Predictions of a model fitted to DFT for possibly hypothetical materials (not simulated directly).

* MgS2Zn (Cm, monoclinic), zinc antisite on the sulfur site: ML-r²SCAN+rVV10 with HSE06 band edges (remark: further charges may be stable) trap level E_t − E_v (0/-) 3.31 eV
* Mg3S2Se (Immm, orthorhombic), substitutional scandium impurity at the magnesium site: ML-r²SCAN with HSE06 band edges (remark: further charges may be stable) trap level E_t − E_v (0/-) 3.33 eV
* Cd3S4Zn (I-42m, tetragonal), sulfur antisite on the cadmium site: ML-r²SCAN+rVV10 with HSE06 band edges (remark: further charges may be stable) trap level E_t − E_v (0/-) 1.77 eV
* O4SiZn2 (I-42d, tetragonal), substitutional nitrogen impurity at the oxygen site: ML-r²SCAN with HSE06 band edges (remark: further charges may be stable) trap level E_t − E_v (0/-) 3.12 eV
* La3O6Sm (C2, monoclinic), substitutional nitrogen impurity at the oxygen site: ML-r²SCAN with HSE06 band edges (remark: further charges may be stable; 4f levels left out) trap level E_t − E_v (0/-) 2.30 eV
* Ca2TiO4 (Pnma), Cu on O's site: ML-HSE06 hybrid DFT (remark: further charges may be stable) trap level E_t − E_v (0/-) 4.57 eV
* BaGa4O7 (Pmn21), Mg on Ga's site: ML-r²SCAN with HSE06 band edges (remark: further charges may be stable) trap level E_t − E_v (0/-) 1.27 eV
* B3LiRaS6 (Cc, monoclinic), radium antisite on the lithium site: ML-r²SCAN with HSE06 band edges (remark: further charges may be stable) trap level E_t − E_v (0/-) 3.32 eV
* wurtz-stannite AgCd2GaS4, substitutional magnesium impurity at the gallium site: ML-r²SCAN with HSE06 band edges (remark: further charges may be stable) trap level E_t − E_v (0/-) 0.32 eV
* AsAuS (Pca2_1, orthorhombic), substitutional nitrogen impurity at the sulfur site: ML-HSE06 hybrid DFT (remark: further charges may be stable) trap level E_t − E_v (0/-) 0.32 eV
* CLiNS (R3m, rhombohedral), substitutional lanthanum impurity at the sulfur site: ML-r²SCAN with HSE06 band edges (remark: further charges may be stable) trap level E_t − E_v (0/-) 3.08 eV
* B2Ba2MgO6 (R-3m, rhombohedral), substitutional arsenic impurity at the oxygen site: ML-HSE06 hybrid DFT (remark: further charges may be stable) trap level E_t − E_v (0/-) 3.11 eV
* CaO4S (Pnma, orthorhombic), substitutional nitrogen impurity at the oxygen site: ML-DD-RSH-CAM (remark: further charges may be stable) trap level E_t − E_v (0/-) 4.52 eV
* MoS4W (Cmm2, orthorhombic), substitutional vanadium impurity at the tungsten site: ML-r²SCAN+rVV10 with HSE06 band edges (remark: further charges may be stable) trap level E_t − E_v (0/-) 0.10 eV
* Cu2GaAlSe2S2 (C2), N on Se's site: ML-r²SCAN with HSE06 band edges (remark: further charges may be stable) trap level E_t − E_v (0/-) 0.42 eV
* BaO6V2 (C2/c, monoclinic), substitutional nitrogen impurity at the oxygen site: ML-HSE06 hybrid DFT (remark: further charges may be stable) trap level E_t − E_v (0/-) 2.30 eV
* MgO6Tb2Zr (P2_1/c, monoclinic), magnesium vacancy: ML-r²SCAN with HSE06 band edges (remark: further charges may be stable; 4f levels left out) trap level E_t − E_v (0/-) 1.19 eV
* B7GaN8 (Cm, monoclinic), nitrogen antisite on the boron site: ML-HSE06 hybrid DFT (remark: further charges may be stable) trap level E_t − E_v (0/-) 3.50 eV
* AlF12Fr3Ga2Mg (Cmcm, orthorhombic), aluminum vacancy: ML-r²SCAN with HSE06 band edges (remark: further charges may be stable) trap level E_t − E_v (0/-) 1.82 eV
* BaBiSbO6 (P-31c), Sn on Sb's site: ML-r²SCAN with HSE06 band edges (remark: further charges may be stable) trap level E_t − E_v (0/-) 1.56 eV
* cubic HfO7V2 (Pa-3, cubic), substitutional carbon impurity at the oxygen site: ML-r²SCAN with HSE06 band edges (remark: further charges may be stable) trap level E_t − E_v (0/-) 3.10 eV
* La2Na2O2SeTe (P4mm, tetragonal), substitutional zinc impurity at the lanthanum site: ML-DD-RSH-CAM (remark: further charges may be stable) trap level E_t − E_v (0/-) 0.56 eV
* Cd6CuGaHgS9 (P-4, tetragonal), copper vacancy: ML-DD-RSH-CAM (remark: further charges may be stable) trap level E_t − E_v (0/-) 0.42 eV
* Ge2P4Sr3 (P2_1/c, monoclinic), substitutional nitrogen impurity at the phosphorus site: ML-r²SCAN+rVV10 with HSE06 band edges (remark: further charges may be stable) trap level E_t − E_v (0/-) 1.64 eV